Properties predicted by machine learning for materials that may not exist

| Crystal | Functional | Interfacial energy [J/m2] |
|---|---|---|
| HfAl3 on β-Ga2O3(001) | ML-r2SCAN | -1.90 |
| Au₂Ga/BeTe (110) | ML-r2SCAN | 0.55 |
| Er₃Si₅/F-terminated diamond (111) | ML-r2SCAN | -5.12 |
| Cr on ZnS(001) | ML-r2SCAN | 1.71 |